Machine-learning estimates, not calculations

| formula | symmetry | case | theory | remark | result |
|---|---|---|---|---|---|
| h-BN | - | Cl interstitial and an interstitial Ni atom on neighbouring sites | ML-estimated HSE06 | shallow levels aren't counted | thermodynamic charge transition level (+1/0) from the valence band 3.21 eV |
| zinc-blende InP | - | potassium substituting for indium paired with strontium replacing an indium atom | surrogate HSE06 | - | binding energy of the neutral pair 0.5 eV |
| HfZrO4 | Pc | nearest-neighbor pair of W at a Zr site and Li in place of one Zr atom, an ordered alloy | estimated HSE06 | - | binding energy (positive if they attract) (Li_Zr(+1) + W_Zr(+2) → Li_Zr–W_Zr(+3)) 0.1 eV |
| wurtzite ZnO | P63mc | complex of indium at a zinc site and a zinc atom at an interstitial site | surrogate HSE06 | - | binding energy when E_F lies at mid-gap -1.12 eV |